# Predictions of a model fitted to DFT (not calculations)

Compound	Theory	Remark	Result
Au(001) deposited on Ta-terminated Ta2AlC(0001) (211 MAX type)	ML-r²SCAN+rVV10	this method failed a lab check	interface separation energy 4.37 J m⁻²
amorphous Sb18Ge12Si17Te53	ML-DFT-r2SCAN	a learned potential made the glass	zero-frequency dielectric constant 21.7